# Machine-learning estimates for known or invented materials

compound; theory; remark; VBO (β-Al0.75Ga1.25O3 relative to β-Al1.25Ga0.75O3) [eV]
interface of β-Ga1.25Al0.75O3 with β-Ga0.75Al1.25O3, strained to β-AlGaO3 (−201); an ML model of a dielectric-dependent hybrid + spin-orbit coupling; this method failed a lab check; 0.18